Estimates from a network trained on simulations for materials that may not exist (not first-principles results)

IrBrO4·3H2O (P63mc, hexagonal) by ML-r2SCAN+rVV10 (remark: without LO-TO splitting) -> maximum zone-center phonon frequency (no LO-TO splitting) 3685 1/cm
ZnIn2S4 (P42/mbc, tetragonal) by ML-HSEsol (remark: without LO-TO splitting) -> maximum zone-center phonon frequency (no LO-TO splitting) 365 1/cm
szmikite (MnSO4·H2O) by ML-r2SCAN+U (remark: without LO-TO splitting) -> maximum zone-center phonon frequency (no LO-TO splitting) 3450 1/cm
LuCuS2 (Pnma, orthorhombic) by ML-r²SCAN (remark: without LO-TO splitting) -> maximum zone-center phonon frequency (no LO-TO splitting) 369 1/cm
Li5Ga4Ag15Se16 (Imm2, orthorhombic) by ML-r²SCAN (remark: without LO-TO splitting) -> maximum zone-center phonon frequency (no LO-TO splitting) 358 1/cm
CdGa4As4S (I-4) by ML-r²SCAN (remark: without LO-TO splitting) -> maximum zone-center phonon frequency (no LO-TO splitting) 310 1/cm
YGaS2 (I4mm) by ML-r2SCAN+rVV10 (remark: without LO-TO splitting) -> maximum zone-center phonon frequency (no LO-TO splitting) 305 1/cm
Mg2NiMo3F24 (P-4, tetragonal) by ML-r2SCAN+U (remark: without LO-TO splitting) -> maximum zone-center phonon frequency (no LO-TO splitting) 784 1/cm
Gd2Ru2O7 (Fd-3m) by ML-r²SCAN (remark: without LO-TO splitting) -> maximum zone-center phonon frequency (no LO-TO splitting) 689 1/cm
K2La2US6 (C2/m, monoclinic) by ML-r2SCAN+rVV10 (remark: without LO-TO splitting) -> maximum zone-center phonon frequency (no LO-TO splitting) 281 1/cm
Ba3GaN3 (R-3c, rhombohedral) by ML-r²SCAN (remark: without LO-TO splitting) -> maximum zone-center phonon frequency (no LO-TO splitting) 621 1/cm
Al3InGaAs5 (I4/mmm) by ML-r2SCAN+rVV10 (remark: without LO-TO splitting) -> maximum zone-center phonon frequency (no LO-TO splitting) 380 1/cm
Li3PdF6 (Fmm2) by ML-r²SCAN (remark: without LO-TO splitting) -> maximum zone-center phonon frequency (no LO-TO splitting) 592 1/cm
ordered Sr3Sb0.5As1.5 (P21/m, monoclinic) by ML-r2SCAN+rVV10 (remark: without LO-TO splitting) -> maximum zone-center phonon frequency (no LO-TO splitting) 188 1/cm
Cu3GeO2(PO4)2 (P21/m, monoclinic) by ML-r²SCAN (remark: without LO-TO splitting) -> maximum zone-center phonon frequency (no LO-TO splitting) 1154 1/cm
V4GaP4Rh3 (Cm) by ML-r²SCAN (remark: without LO-TO splitting) -> maximum zone-center phonon frequency (no LO-TO splitting) 419 1/cm
NdScO3 (P4/mbm, tetragonal) by ML-r2SCANh (remark: without LO-TO splitting) -> maximum zone-center phonon frequency (no LO-TO splitting) 715 1/cm
Pb2Cu(OH)4I2 (P4mm) by ML-r2SCAN+rVV10 (remark: without LO-TO splitting) -> maximum zone-center phonon frequency (no LO-TO splitting) 3534 1/cm
MnSnSe (P213, cubic) by ML-r²SCAN (remark: without LO-TO splitting) -> maximum zone-center phonon frequency (no LO-TO splitting) 197 1/cm
TiO(TeO3) (C2/c, monoclinic) by ML-r2SCAN+D4 (remark: without LO-TO splitting) -> maximum zone-center phonon frequency (no LO-TO splitting) 817 1/cm
V3Ni3Te8O27 (P-1, triclinic) by ML-HSE06 (remark: without LO-TO splitting) -> maximum zone-center phonon frequency (no LO-TO splitting) 944 1/cm
ordered Mg0.5Cd0.5Se (R3m, rhombohedral) by ML-r²SCAN (remark: without LO-TO splitting) -> maximum zone-center phonon frequency (no LO-TO splitting) 282 1/cm
K2Zn4Mn2Si4O15 (Imm2, orthorhombic) by ML-r2SCAN+U (remark: without LO-TO splitting) -> maximum zone-center phonon frequency (no LO-TO splitting) 1056 1/cm
CaZnRu4O12 (P21/m) by ML-PBE0 (remark: without LO-TO splitting) -> maximum zone-center phonon frequency (no LO-TO splitting) 796 1/cm
PoO2 (Fm-3m, cubic) by ML-r²SCAN (remark: without LO-TO splitting) -> maximum zone-center phonon frequency (no LO-TO splitting) 413 1/cm
Rb3TaO4 (P63mc, hexagonal) by ML-PBE0 (remark: without LO-TO splitting) -> maximum zone-center phonon frequency (no LO-TO splitting) 855 1/cm
CsAlH4 (Pnma, orthorhombic) by ML-r2SCAN+U (remark: without LO-TO splitting) -> maximum zone-center phonon frequency (no LO-TO splitting) 1867 1/cm
HfV3O9 (Cmc21) by ML-r²SCAN (remark: without LO-TO splitting) -> maximum zone-center phonon frequency (no LO-TO splitting) 1036 1/cm
LiVO3 (R3c, rhombohedral) by ML-r2SCANh (remark: without LO-TO splitting) -> maximum zone-center phonon frequency (no LO-TO splitting) 942 1/cm
CuInZrTe3 (P21/m, monoclinic) by ML-r2SCAN+rVV10 (remark: without LO-TO splitting) -> maximum zone-center phonon frequency (no LO-TO splitting) 203 1/cm
Sc2Mn3Tl9Sb4Te6S12 (P-1, triclinic) by ML-r²SCAN (remark: without LO-TO splitting) -> maximum zone-center phonon frequency (no LO-TO splitting) 328 1/cm
CuBaAsS (R3m, rhombohedral) by ML-r²SCAN (remark: without LO-TO splitting) -> maximum zone-center phonon frequency (no LO-TO splitting) 280 1/cm